cubic SiC<sub>2</sub>N<sub>4</sub> (100) covered by cubic Mg<sub>3</sub>P<sub>2</sub> (100) by ML-r2SCAN+rVV10 (remark: this method failed a lab check) → W<sub>sep</sub> 1.27 J m⁻²
CrMnRhGa (F-43m) by ML-r2SCAN meta-GGA → predicted bandgap 0.00 eV
SrZnAsF (P4/nmm), Li on the Sr site by ML-HSE06 hybrid DFT (remark: further charges may be stable) → charge-state transition level (0/-) referenced to the VBM 0.02 eV
RuAl (110)/BeAl<sub>2</sub>O<sub>4</sub> (101) by ML-r2SCAN+rVV10 with HSE06 band edges → n-type Schottky barrier height 4.51 eV